Machine-learning estimates, not calculations

| crystal | space group | system | method | binding energy of the pair in charge state +1 [eV] |
|---|---|---|---|---|
| monoclinic HfO2 | P21/c | complex of a missing Hf atom and an O atom at an interstitial site | ML-predicted HSE06 | 2.09 |